Surrogate-model predictions

Calculations on LaMg2(111) on Hf2Ge(112) with ML-estimated r2SCAN+rVV10 yield an interface separation energy of 2.57 J/m2. With ML-estimated r2SCAN+rVV10, we obtain for ScPd3(110) on BaCu2O2(001) (remark: this method failed a lab check: work of separation) an interface separation energy of 2.41 J/m2. With ML-estimated r2SCAN+rVV10, we obtain for VTc(100) on fcc Co(110) an interface separation energy of 4.87 J/m2. With ML-estimated r2SCAN+rVV10, we obtain for R-3c Ni3C(10-14) on Cmcm YGe3(010) an interface separation energy of 3.85 J/m2. Calculations on Li3As(10-10) on Ga4GeO8(20-1) with ML-estimated r2SCAN+rVV10 yield an interface separation energy of 0.83 J/m2. With ML-estimated r2SCAN+rVV10, we obtain for ZnO(0001)A on InGaN2(010) [wurtzite (10-10)] an interface separation energy of 2.45 J/m2. Calculations on NiB(111) on SbI3(10-11) with ML-estimated r2SCAN+rVV10 (remark: this method failed a lab check: work of separation) yield an interface separation energy of 0.58 J/m2. With ML-estimated r2SCAN+rVV10, we obtain for NbB(010) on HfO2(001) (Pbca) (remark: this method failed a lab check: work of separation) an interface separation energy of 2.53 J/m2. With ML-estimated r2SCAN+rVV10, we obtain for ZrS(001) on Pd(111) an interface separation energy of 2.33 J/m2. Calculations on Im-3m W(100) on Fm-3m KBr(100) with ML-estimated r2SCAN+rVV10 (remark: this method failed a lab check: work of separation) yield an interface separation energy of 0.59 J/m2. Calculations on YB2(10-11) on SnSe2(0001) with ML-estimated r2SCAN+rVV10 (remark: this method failed a lab check: work of separation) yield an interface separation energy of 2.16 J/m2. Calculations on MoC(11-20) on Bi(01-12) with ML-estimated r2SCAN+rVV10 yield an interface separation energy of 1.86 J/m2. With ML-estimated r2SCAN+rVV10, we obtain for P-6m2 NbN(10-12) on I4/mcm Zr2Si(101) an interface separation energy of 3.95 J/m2. Calculations on HgCdO2(11-1) on Cs2PtC2(10-10) with ML-estimated r2SCAN+rVV10 yield an interface separation energy of 0.54 J/m2. Calculations on HoTl(100) on NaBr(100) with ML-estimated r2SCAN+rVV10 (remark: this method failed a lab check: work of separation) yield an interface separation energy of 0.54 J/m2. Calculations on RuAl(111) on hexagonal MoS2(0001) with ML-estimated r2SCAN+rVV10 (remark: this method failed a lab check: work of separation) yield an interface separation energy of 1.67 J/m2. With ML-estimated r2SCAN+rVV10, we obtain for Co2B(101) on ZnV2O6(001) (remark: this method failed a lab check: work of separation) an interface separation energy of 1.47 J/m2. Calculations on P63/mmc Ru(10-10) on Pnma Ir2Si(010) with ML-estimated r2SCAN+rVV10 yield an interface separation energy of 5.06 J/m2. With ML-estimated r2SCAN+rVV10, we obtain for SrAg5(0001) on SiC2N4(111) (remark: this method failed a lab check: work of separation) an interface separation energy of 1.29 J/m2. Calculations on Ag3Sn(001) on hexagonal Co(10-11) with ML-estimated r2SCAN+rVV10 yield an interface separation energy of 2.69 J/m2. With ML-estimated r2SCAN+rVV10, we obtain for NiSi(001) on SrTl(100) an interface separation energy of 2.11 J/m2. With ML-estimated r2SCAN+rVV10, we obtain for AlB2-type YSi2(11-20) on SrHCl(001) (remark: this method failed a lab check: work of separation) an interface separation energy of 0.41 J/m2. Calculations on TiB2(0001) on ThSiO4(110) with ML-estimated r2SCAN+rVV10 (remark: this method failed a lab check: work of separation) yield an interface separation energy of 2.36 J/m2. Calculations on BaNb7O9(001) on cubic ZrO2(111) with ML-estimated r2SCAN+rVV10 (remark: this method failed a lab check: work of separation) yield an interface separation energy of 1.49 J/m2. Calculations on Ta2Ni(211) on Ti3SiC2(0001) with ML-estimated r2SCAN+rVV10 yield an interface separation energy of 5.16 J/m2. With ML-estimated r2SCAN+rVV10, we obtain for Fm-3m Pd(110) on Pm-3m CsAu(110) (remark: this method failed a lab check: work of separation) an interface separation energy of 1.56 J/m2. Calculations on RuAl(110) on MgAl2O4(110) with ML-estimated r2SCAN+rVV10 (remark: this method failed a lab check: work of separation) yield an interface separation energy of 1.44 J/m2. With ML-estimated r2SCAN+rVV10, we obtain for BaHI(001) on In2O3(100) an interface separation energy of 0.63 J/m2. Calculations on Rh(111) on CdAs2O6(10-12) with ML-estimated r2SCAN+rVV10 (remark: this method failed a lab check: work of separation) yield an interface separation energy of 1.59 J/m2. With ML-estimated r2SCAN+rVV10, we obtain for Mo-ended Mo2B(001) covered by TiAl(101) (remark: this method has passed no lab check, and failed one on pairs that react) a work of interfacial separation per unit area of 4.58 J/m2. Calculations on ThGe(100) on IrO2(110) with ML-estimated r2SCAN+rVV10 yield an interface separation energy of 3.67 J/m2. With ML-estimated r2SCAN+rVV10, we obtain for SnO2(100) on MgSiN2(100) an interface separation energy of 2.5 J/m2.